Values estimated by a neural network for real and hypothetical materials (not first-principles results)

ML-r2SCAN predicts that the (110) surface of CuGaO(AsO4) [C2/c] (from the bulk band edges) has an electron affinity χ of 5.8 eV.